Approximate values from a learned model for real and hypothetical materials (not calculations)

ML-r²SCAN run on NiZn6Zr2 (P-3m1, trigonal) finished: estimated energy gap = 0.00 eV
ML-r2SCAN+rVV10 run on Li2S4SnSr (I-42m, tetragonal) finished: r2SCAN-BTE orientationally averaged lattice thermal conductivity at 300 K in the isotopically pure limit = 2.66 W/(m·K)